ML-HSE gives GaB3As4 (I-42m, #121) an estimated E_g of 1.44 eV.
ML-HSE predicts that ordered Cd7.5Hg1.5PbO10 (P-1, #2) has an estimated E_g of 1.22 eV.
ML-HSE predicts that Cu2Bi4Te (R-3m, #166) has an estimated E_g of 0.00 eV.
ML-DD-r2SCANH with spin-orbit coupling predicts that Zr3GeO8 (P-43m, #215) has an estimated E_g of 6.39 eV.